Surrogate-model predictions

Compound, Functional, Work of separation [J/m²]
R3̄m Pt₂Te₃(0001) covered by P4/mmm FePt(100), ML-predicted r²SCAN+rVV10, 1.61